Predictions of a model fitted to DFT for real and hypothetical materials (not calculations):

* Si3Ge(112) [P-4m2] [diamond structure (110)]/Si(110) [Fd-3m] heterojunction, coincidence cell 2: ML-r2SCAN+rVV10 with HSE06 band edges valence band offset (Si3Ge relative to Si) 0.23 eV
* P-43n Ag3PO4(100) on Fd-3m Ge(100): ML-r2SCAN+rVV10 with HSE06 band edges valence band offset (Ag3PO4 relative to Ge) -1.59 eV
* SrF2(110) [Fm-3m]/Sr4As2O(001) [I4/mmm] heterojunction: ML-r2SCAN+rVV10 with HSE06 band edges valence band offset (SrF2 relative to Sr4As2O) -6.22 eV
* MgTe2(110) [Pa-3]/Ba2ZnN2(001) [I4/mmm] heterojunction: ML-r2SCAN+rVV10 with HSE06 band edges valence band offset (MgTe2 relative to Ba2ZnN2) -1.07 eV
* TmNiSb(110) [F-43m]/LiF(100) [Fm-3m] heterojunction: ML-r2SCAN+rVV10 with HSE06 band edges (remark: 4f levels left out) valence band offset (TmNiSb relative to LiF) 6.88 eV
* LaAlO3(110) [Pm-3m]/MgTa2O6(100) [P42/mnm] heterojunction: ML-r2SCAN+rVV10 with HSE06 band edges valence band offset (LaAlO3 relative to MgTa2O6) 0.20 eV
* MgO(100) [Fm-3m]/PbTiO3(100) [P4mm] heterojunction: ML-r2SCAN+rVV10 with HSE06 band edges valence band offset (MgO relative to PbTiO3) -0.90 eV
* SrS(100) [Fm-3m]/ZnS(0001)A [P63mc] heterojunction: ML-r2SCAN+rVV10 with HSE06 band edges valence band offset (SrS relative to ZnS) 0.14 eV
* In4Se3(100) [Pnnm]/SrZrO3(100) [Pm-3m] heterojunction, coincidence cell 4: ML-r2SCAN+rVV10 with HSE06 band edges valence band offset (In4Se3 relative to SrZrO3) 2.48 eV
* CsBr(110) [Pm-3m]/AlAsO4(01-12) [P3121] heterojunction: ML-r2SCAN+rVV10 with HSE06 band edges valence band offset (CsBr relative to AlAsO4) 2.13 eV
* SnF4(001) [I4/mmm]/HfO2(11-1) [P21/c] heterojunction: ML-r2SCAN+rVV10 with HSE06 band edges valence band offset (SnF4 relative to HfO2) -3.92 eV
* ZnGeAs2(100) [I-42d]/BiSe2(100) [C2/m] heterojunction: ML-r2SCAN+rVV10 with HSE06 band edges valence band offset (ZnGeAs2 relative to BiSe2) 0.31 eV
* Ag2SiS3(10-1) [P21/c]/La2O3(0001) [P-3m1] heterojunction, coincidence cell 2: ML-r2SCAN+rVV10 with HSE06 band edges valence band offset (Ag2SiS3 relative to La2O3) 0.80 eV
* Fm-3m ZrO2(111) on P63/mmc MoSe2(0001): ML-r2SCAN+rVV10 with HSE06 band edges valence band offset (ZrO2 relative to MoSe2) -2.46 eV
* SrN2O6(100) [Pa-3]/MnSe(100) [Fm-3m] heterojunction: ML-r2SCAN+rVV10 with HSE06 band edges valence band offset (SrN2O6 relative to MnSe) -4.80 eV
* CuBSe2(103) [I-42d]/BaF2(111) [Fm-3m] heterojunction: ML-r2SCAN+rVV10 with HSE06 band edges valence band offset (CuBSe2 relative to BaF2) 4.16 eV